Properties predicted by machine learning for known or invented materials:

Q: What does ML-r²SCAN give for the crystalline Rh3Hf/a-ZrO2 interface (remark: a learned potential made the glass; this method failed a lab check)?
A: The WF_eff is 4.28 eV.

Q: What does ML-r²SCAN give for rhombohedral MnCa2(0001) (space group R-3m)?
A: The vacuum work function is 2.89 eV.

Task: estimate the ML-r2SCAN+rVV10 result for NiAl(110) on YOF(0001) (rhombohedral oxyfluoride structure) (remark: this method failed a lab check).
Answer: work of separation (WoS) 0.42 J/m^2

Q: What does ML-r2SCAN+rVV10 give for cubic ZrO (space group Fm-3m)?
A: The bulk modulus is 222 GPa.